In3W2 (C2/m) | ML-DFT (r2SCAN) | solar absorptivity of the opaque material 41.1 %
SnMo5S (P4/mmm) | ML-DFT (r2SCAN) (remark: probably metallic, and in good metals electrons carry most of the heat) | minimum lattice contribution to the thermal conductivity 0.97 W m-1 K-1
As2GeS4 (P21) | ML-r²SCAN and HSE06 | maximum longitudinal piezoelectric voltage coefficient g_33* 125 mV m/N
AgCuAl2Te4 (I-4) | ML-r²SCAN+rVV10 and r²SCAN | mean longitudinal optical phonon energy 32.4 meV
Fe5NiB2 (I4/mcm) | ML-DFT (r2SCAN) | spin polarization P at the Fermi energy -47 %
Ce3Sm15Ni2Pt4 (P-1) | ML-DFT (r2SCAN) | Fermi velocity v_F (rms) 1.59 ×10⁵ m/s
BiRh2O6 (P-31m) | ML-DFT (r2SCAN) | Im(ε) at 633 nm 3.4
Ca(OH)I (Pbca) | ML-r²SCAN+rVV10 and r²SCAN | mean longitudinal optical phonon energy 33.0 meV
PbPd3O6 (Cmmm) | ML-DFT (r2SCAN) | solar absorptivity of the opaque material 60.5 %
TiBiS2 (C2/c) | ML-DFT (r2SCAN) | figure of merit ρ_0λ 14.4 ×10⁻¹⁶ Ω m²
hafnia (HfO2) (P21/c), Sc incorporated on the Hf sublattice (Sc_Hf) | ML-hybrid DFT (HSE06) (remark: further charges may be stable) | E_c − ε(0/-) 4.90 eV
La8As4PS3 (R-3m) | ML-r²SCAN+rVV10 | Fermi-level density of states g(E_F) in the presence of SOC 0.324 per eV per atom
Gd2Hg (Pnma) | ML-DFT (r2SCAN) | interband imaginary permittivity ε″ at 1.25 eV 28.3
Fe5O2Cl8 (P21) | ML-r²SCAN+U | predicted band gap volume deformation potential 0.74 eV
BaZr2Sn2PbSe8 (P2/m) | ML-r²SCAN+rVV10 shifted to the HSE06 gap | predicted energy difference ΔE (absorption onset minus band gap) 0.486 eV
PrSe3F15 (R3m) | ML-DFT (r2SCAN) (remark: 4f levels left out) | predicted volume deformation potential of the minimum direct band gap 0.31 eV
Ni3PtO (I-4m2) | ML-DFT (r2SCAN) | mean interband ε″ (800–2500 nm) 47.4
Ga3Sn5 (Cmmm) | ML-DFT (r2SCAN) | atomic volume 24.0 Å³/atom
MnPd(001)/Mg3P2(100) stack | ML-r²SCAN+rVV10 | closest atomic contact across the interface 2.38 Å
IrPdZnBi (P4mm) | ML-DFT (r2SCAN) | lowest volume plasmon energy E_p 13.9 eV
arsenic selenide (As2Se3) (C2/m), interstitial H atom (H_i), at the allowed chemical potentials that minimize its formation energy | ML-r²SCAN+rVV10 with HSE06 band edges (remark: further charges may be stable) | formation energy (charge -1, Fermi level at VBM) 2.19 eV
BaAg2HfO4 (Pmn21) | ML-DFT (r2SCAN) | atomic volume 17.6 Å³/atom
UFe8PSe2S4 (Immm) | ML-DFT (r2SCAN) (remark: probably metallic, and in good metals electrons carry most of the heat) | minimum lattice contribution to the thermal conductivity 0.745 W m-1 K-1
MgSnP4O12 (C2/c), temperature: 300 K | ML-r²SCAN+U | 50% thermal conductivity accumulation frequency 54.3 cm⁻¹